Surrogate-model predictions

{"compound": "tetragonal TiAl(101)/M'-GdTaO₄(001) interface", "method": "ML-predicted r2SCAN+rVV10", "remark": "this method failed a lab check: work of separation", "W_sep [J m-2]": 1.98}
{"compound": "bcc Nb(111)/tetragonal FePt(001) interface", "method": "ML-predicted r2SCAN+rVV10", "W_sep [J m-2]": 5.03}
{"compound": "orthorhombic TiSi(110)/cubic Sc₄C₃(100) interface", "method": "ML-predicted r2SCAN+rVV10", "remark": "this method failed a lab check: work of separation", "W_sep [J m-2]": 2.42}
{"compound": "cubic CdTe(110)/cubic GaN(100) interface", "method": "ML-predicted r2SCAN+rVV10", "W_sep [J m-2]": 1.72}
{"compound": "β-Mo₂N(001)/fcc Al(111) interface", "method": "ML-predicted r2SCAN+rVV10", "W_sep [J m-2]": 2.68}
{"compound": "fluorite-type NiSi₂(111)/α-Pt₂Si(100) interface", "method": "ML-predicted r2SCAN+rVV10", "W_sep [J m-2]": 2.72}
{"compound": "CrB-type TaB(010)/cubic Co₂MnGa(110) interface", "method": "ML-predicted r2SCAN+rVV10", "W_sep [J m-2]": 4.97}
{"compound": "tetragonal RuIn₃(101)/A-type Nd₂O₃(0001) interface", "method": "ML-predicted r2SCAN+rVV10", "W_sep [J m-2]": 0.89}
{"compound": "cubic La(111)/cubic Si(100) interface", "method": "ML-predicted r2SCAN+rVV10", "remark": "this method failed a lab check: work of separation", "W_sep [J m-2]": 2.98}
{"compound": "Fm-3m CoSi2(111) on Pm-3n V3Si(100)", "method": "ML-predicted r2SCAN+rVV10", "W_sep [J m-2]": 4.04}
{"compound": "trigonal Ag₂F(10-10)/rock-salt LiH(100) interface", "method": "ML-predicted r2SCAN+rVV10", "remark": "this method failed a lab check: work of separation", "W_sep [J m-2]": 1.41}
{"compound": "kagome CoSn(0001)/cubic C(110) interface", "method": "ML-predicted r2SCAN+rVV10", "remark": "this method failed a lab check: work of separation", "W_sep [J m-2]": 4.45}
{"compound": "cubic MgSe(100)/tetragonal BaSrTi₂O₆(110) [perovskite (100)] interface", "method": "ML-predicted r2SCAN+rVV10", "W_sep [J m-2]": 0.95}
{"compound": "tetragonal Sn(100)/monoclinic Ba₂ZnO₃(010) interface", "method": "ML-predicted r2SCAN+rVV10", "remark": "this method failed a lab check: work of separation", "W_sep [J m-2]": 0.48}
{"compound": "cubic Laves phase PrPt₂(110)/orthorhombic LaScO₃(100) interface", "method": "ML-predicted r2SCAN+rVV10", "remark": "this method failed a lab check: work of separation", "W_sep [J m-2]": 1.8}
{"compound": "B₂₇-TiB(001)/cubic RbGeI₃(100) interface", "method": "ML-predicted r2SCAN+rVV10", "remark": "this method failed a lab check: work of separation", "W_sep [J m-2]": 1.72}
{"compound": "cubic Cu₃Au(111)/bcc Li(110) interface", "method": "ML-predicted r2SCAN+rVV10", "W_sep [J m-2]": 2.15}
{"compound": "bcc Ra(110)/hexagonal InN(0001)B interface", "method": "ML-predicted r2SCAN+rVV10", "remark": "this method failed a lab check: work of separation", "W_sep [J m-2]": 2.37}
{"compound": "fcc Pd(110)/orthorhombic V₃B₄(110) interface", "method": "ML-predicted r2SCAN+rVV10", "W_sep [J m-2]": 4.2}
{"compound": "orthorhombic BaAg₂(112)/fcc Pb(110) interface", "method": "ML-predicted r2SCAN+rVV10", "W_sep [J m-2]": 1.26}
{"compound": "cubic TaN(100)/hexagonal Zr(10-10) interface", "method": "ML-predicted r2SCAN+rVV10", "W_sep [J m-2]": 3.49}
{"compound": "cubic VN(100)/orthorhombic Ru₂Si(010) interface", "method": "ML-predicted r2SCAN+rVV10", "W_sep [J m-2]": 2.72}
{"compound": "P-6m2 TaN(11-20) on I4/mmm NbPd3(112)", "method": "ML-predicted r2SCAN+rVV10", "W_sep [J m-2]": 4.47}
{"compound": "Ca(001) on Mo2B(101) (CuAl2 structure)", "method": "ML-predicted r2SCAN+rVV10", "remark": "this method has passed no lab check, and failed one on pairs that react", "W_sep [J m-2]": 2.19}
{"compound": "trigonal Ti₂O(0001)/α2-Ti₃Al(20-21) interface", "method": "ML-predicted r2SCAN+rVV10", "W_sep [J m-2]": 4.45}
{"compound": "Pnma Ni2Si(101) on P6/mmm YB2(11-20)", "method": "ML-predicted r2SCAN+rVV10", "W_sep [J m-2]": 3.43}
{"compound": "hexagonal CrSi₂(10-10)/half-Heusler ZrCoBi(110) interface", "method": "ML-predicted r2SCAN+rVV10", "W_sep [J m-2]": 3.4}
{"compound": "Fm-3m Mg2Si(111) on R-3m Bi2Te3(0001)", "method": "ML-predicted r2SCAN+rVV10", "W_sep [J m-2]": 0.66}
{"compound": "tetragonal Fe₂B(001)/fcc Co(110) interface", "method": "ML-predicted r2SCAN+rVV10", "W_sep [J m-2]": 4.76}
{"compound": "pyrite-type RuTe₂(110)/cubic ErAuSn(110) interface", "method": "ML-predicted r2SCAN+rVV10", "W_sep [J m-2]": 2.07}
{"compound": "hexagonal Nb₂GaC(0001)/hexagonal WB₂(0001) interface", "method": "ML-predicted r2SCAN+rVV10", "W_sep [J m-2]": 6.45}
{"compound": "hexagonal Dy(10-10)/orthorhombic SrZnO₂(001) interface", "method": "ML-predicted r2SCAN+rVV10", "remark": "this method failed a lab check: work of separation", "W_sep [J m-2]": 2.6}